Estimated by a model fitted to DFT

* alpha-quartz GeO2, B_Ge-Li_i complex: estimated HSE06 (remark: shallow levels aren't counted) +1/0 transition level relative to the CBM (downward) 4.67 eV
* zinc-blende ZnSe, In on Zn's site next to Zr on Zn's site: ML-HSE06 energy lowering upon pairing, In_Zn(+1) + Zr_Zn(0) → In_Zn–Zr_Zn(+1) 0.16 eV